Predictions of a model fitted to DFT for possibly hypothetical materials.

formula; symmetry; method; result
AlGaSrO₄; P4/nbm; ML-r²SCAN and r²SCAN+rVV10; index of refraction 1.75
Ra₂Si₄AsS₁₂; C2; ML-r²SCAN+rVV10; formation energy with SOC -1.03 eV atom⁻¹
C₁₄H₁₂ZrN₅O₈; Aea2; ML-r²SCAN + spin-orbit coupling; spin-orbit-induced spin splitting in the valence band 0.04 meV
FeHf14ZrO32; P1; ML-r2SCAN; magnetic energy difference ΔE = E_other − EFM (lowest-energy other order) 0 meV per magnetic atom